Rough figures, taken from calculations and perturbed at random

4H-SiC, Ge_Si substitutional defect with C at an interstitial site as its nearest neighbour by approximate HSE06 => E(-1/-2) − E_VBM 2.96 eV
monoclinic ZrO2 [P21/c], single O vacancy and one Al atom in place of a host Zr atom on neighbouring sites by approximate HSE06 => charge-neutral pair binding energy 3.62 eV
α-quartz SiO2, nearest-neighbor pair of Sn at a Si site and substitutional B on the Si sublattice by approximate HSE06 (remark: the host may rearrange around B_Si–Sn_Si(+1)) => transition level for +1/0 relative to the VBM 0.47 eV
HfO2 [Pca21], O vacancy as a nearest neighbour of one Y atom in place of a host Hf atom by approximate HSE06 => 0/-1 ionization level above the VBM 4.27 eV
bixbyite In2O3 [Ia-3], N on O's site next to interstitial F by approximate HSE06 (remark: N_O–F_i(0) can rearrange into a lower defect; the host may rearrange around N_O–F_i(0); N_O–F_i can rearrange into a lower defect; F_i can rearrange into a lower defect) => binding energy in the neutral charge state 1.21 eV
wurtzite GaN, Mg_Ga-Zn_Ga pair by approximate HSE06 => 0/-1 ionization level above the VBM 0.09 eV
Cu2O, +1 state of mobile interstitial Br, cuprite by approximate r2SCAN (remark: The lowest form's or the saddle's largest moves, in the smaller cell and then in HSE06, add up to over 0.8 Å, so HSE06's value is less sure; At the lowest form the closed shell isn't the lowest electronic state; In r2SCAN, at the lowest form, the triplet lies only +0.01 eV from the closed shell before it relaxes, and no path was calculated in it) => hopping barrier for long-range diffusion (in all three dimensions) 0.15 eV
α-Al2O3, Ge_Al substitution beside Ga in place of one Al atom by approximate HSE06 (remark: some electrons of Ga_Al–Ge_Al(-3) may be the host's own; some electrons of Ga_Al(-2) may be the host's own; some electrons of Ge_Al(-3) may be the host's own) => binding energy for E_F pinned at the conduction band's bottom -1.46 eV
diamond cubic Si, interstitial N next to interstitial N by approximate HSE06 => binding energy of the neutral pair 3.95 eV
Hf0.5Zr0.5O2 in hafnia's polar orthorhombic form, with Hf and Zr in alternate (001) planes, C on O's site next to Ti on Hf's site by approximate HSE06 => pair binding energy at total charge +2 2.08 eV